formula & symmetry & system & functional & result \\
\hline
Cs4BaTaIn5SiP10 & P1 & - & ML-r2SCAN+rVV10 shifted to the HSE06 gap & α_direct at λ = 589 nm 1.9 per μm \\
orthorhombic Cs₂NaInP₂ & Ibam & - & ML-r2SCAN+rVV10 & VB1–VB2 splitting 0.072 eV \\
LaAl3(BO3)4 & R32 & - & ML-DFT-r2SCAN & largest shear piezoelectric modulus d 15.1 pC/N \\
tetragonal MgCoPt₆ & P4/mmm & - & ML-DFT-r2SCAN & elastic tensor component C66 112.8 GPa \\
Fm-3m ScSe(100) on R-3m Bi(0001) & - & - & ML-r2SCAN+rVV10 & contact potential difference -1.06 eV \\
Cs2Ag4SbP11 & Cmcm & - & ML-r2SCAN and r2SCAN+rVV10 & phonon contribution to the static permittivity 2.14 \\
K2PbSn2Se4 & C2/m & - & ML-r2SCAN+rVV10 & predicted direct gap E_g,dir with spin-orbit coupling included 0.83 eV \\
La2MgZrS6 & P21/c & (010) surface, from the bulk band edges & ML-DFT-r2SCAN & CBM depth below vacuum 4.20 eV \\